Surrogate-model predictions

When I-43d Cu15Si4(110) on Pm-3m RbAu(110) is calculated with ML-r2SCAN+rVV10 (remark: this method failed a lab check: work of separation), the ideal work of separation (W$_{sep}$) is 1.3 J m⁻².